Neural-network predictions for materials that may not exist (not first-principles results)

Q: What does ML-r²SCAN give for YPdSn3 in I4mm?
A: The orientation-averaged linear expansion coefficient α(300 K) is 15.2 ppm/K.

Task: estimate the ML-r2SCAN, quasi-harmonic to first order result for N₅Ti₂W₃ in Ama2.
Answer: αV/3 at 300 K (r2SCAN) 5.1 ppm/K

Q: What does ML-r2SCAN, quasi-harmonic to first order give for Ga₃In₂O₁₂Y₃ garnet?
A: The αV/3 at 300 K (r2SCAN) is 7.2 ppm/K.

Task: estimate the ML-r2SCAN+rVV10, quasi-harmonic to first order result for CY in I4/mmm.
Answer: αV/3 at 300 K (r2SCAN) 7.3 ppm/K

Task: estimate the ML-r2SCAN, quasi-harmonic to first order result for CoS₈Te₄ in C2/m.
Answer: αV/3 at 300 K (r2SCAN) 18.7 ppm/K

Q: What does ML-r2SCAN, quasi-harmonic to first order give for B₆LaMn₇N₂ in Pm3̄m?
A: The αV/3 at 300 K (r2SCAN) is 8.2 ppm/K.

Task: estimate the ML-r²SCAN result for thoreaulite (O₆SnTa₂).
Answer: orientation-averaged linear expansion coefficient α(300 K) 4.7 ppm/K

Task: estimate the ML-r2SCAN, quasi-harmonic to first order result for BaRaZnO3 in Pbam.
Answer: αV/3 at 300 K (r2SCAN) 14.3 ppm/K

Q: What does ML-r²SCAN give for GeN₇Sc₈Ti₂₄ in Immm?
A: The orientation-averaged linear expansion coefficient α(300 K) is 7.1 ppm/K.

Q: What does ML-r2SCAN, quasi-harmonic to first order give for Ca8Y7Sc8GaSe32 in Cm?
A: The αV/3 at 300 K (r2SCAN) is 11.3 ppm/K.

Q: What does ML-r2SCAN, quasi-harmonic to first order give for BeHfMg₂N₄Sr in I4/mcm?
A: The αV/3 at 300 K (r2SCAN) is 9.1 ppm/K.

Task: estimate the ML-r2SCAN, quasi-harmonic to first order result for BaF₄La₂O₂ in I4/mmm.
Answer: αV/3 at 300 K (r2SCAN) 15.3 ppm/K

Task: estimate the ML-r2SCAN, quasi-harmonic to first order result for Ag5TeS6 in C2/m.
Answer: αV/3 at 300 K (r2SCAN) 18.5 ppm/K

Q: What does ML-r²SCAN give for BaMg2N2 in Pnma?
A: The orientation-averaged linear expansion coefficient α(300 K) is 11.2 ppm/K.

Task: estimate the ML-r2SCAN, quasi-harmonic to first order result for ZrGe3W3O17 in P-1.
Answer: αV/3 at 300 K (r2SCAN) 4.9 ppm/K

Q: What does ML-r2SCAN+rVV10 give for As₄B₃Ga in P4̄3m?
A: The orientation-averaged linear expansion coefficient α(300 K) is 4.8 ppm/K.

Task: estimate the ML-r2SCAN+rVV10 result for Pt₃Te₂ in I4/mmm.
Answer: orientation-averaged linear expansion coefficient α(300 K) 10.4 ppm/K

Task: estimate the ML-r²SCAN result for AlGeLa₃ in Pmc2₁.
Answer: orientation-averaged linear expansion coefficient α(300 K) 10.9 ppm/K

Q: What does ML-r2SCAN, quasi-harmonic to first order give for C₂Nb₄Si in Cmcm?
A: The αV/3 at 300 K (r2SCAN) is 5.9 ppm/K.

Q: What does ML-r2SCAN, quasi-harmonic to first order give for NiRhZn₂ in Cmcm?
A: The αV/3 at 300 K (r2SCAN) is 12.1 ppm/K.

Q: What does ML-r²SCAN give for BeCoO₁₂V₄ in P4̄m2?
A: The orientation-averaged linear expansion coefficient α(300 K) is 5.4 ppm/K.

Q: What does ML-r²SCAN give for Al₄Cr₂S₁₁Zn₂ in Imma?
A: The orientation-averaged linear expansion coefficient α(300 K) is 7.5 ppm/K.

Task: estimate the ML-r2SCAN+rVV10, quasi-harmonic to first order result for FeCo4Sn4Te4S8 in P21/m.
Answer: αV/3 at 300 K (r2SCAN) 12.5 ppm/K

Q: What does ML-r²SCAN give for Cu₄GeNi in P2₁/m?
A: The orientation-averaged linear expansion coefficient α(300 K) is 16.5 ppm/K.